Estimates for ideal, clean interfaces

formula & theory & remark & ideal work of separation (W_sep) [J/m2] \\
\hline
Cmcm AgCuS(001)/P3̄m1 BaMg₂As₂(0001) & ML-r²SCAN+rVV10 & - & 1.2 \\
P6₃/mmc Ta₂GaC(0001)/R3̄m RbSmO₂(0001) & ML-r²SCAN+rVV10 & this method failed a lab check: work of separation & 0.5 \\